# A fitted model's guesses for real and hypothetical materials (not first-principles results)

We ran ML-DFT-r2SCAN on rhombohedral Y₃Zn₂Al₇ [R3̄m, #166] and found that its hydrostatic bulk modulus is 87 GPa.